Estimated by a model fitted to DFT

Task: estimate the ML-estimated r2SCAN+rVV10 result for hexagonal AlB2(0001) on top of body-centered cubic W(110).
Answer: work of separation 5.1 J/m²

Q: What does ML-estimated r2SCAN+rVV10 give for CrB-type TaB(010) on top of tetragonal Nb4O5(100)?
A: The work of separation is 5.1 J/m².

Task: estimate the ML-estimated r2SCAN+rVV10 result for cubic Si(100) on top of cubic Cu3TaS4(100).
Answer: work of separation 0.8 J/m²

Q: What does ML-estimated r2SCAN+rVV10 give for hexagonal VB2(10-11) on top of orthorhombic CaB2O4(001) (remark: this method failed a lab check: work of separation)?
A: The work of separation is 0.7 J/m².